Machine-learning estimates, not calculations

With estimated HSE06, we obtain for Ga on Hf's site next to interstitial Fe in HfZrO4 (Pc) (an ordered alloy) (remark: shallow levels aren't counted) a E(+2/+1) − E_VBM of 2.15 eV.
With ML-HSE06, we obtain for the Hf_Zr-W_Zr pair in baddeleyite (ZrO2) (remark: shallow levels aren't counted) a thermodynamic +1/0 level above the valence band of 3.51 eV.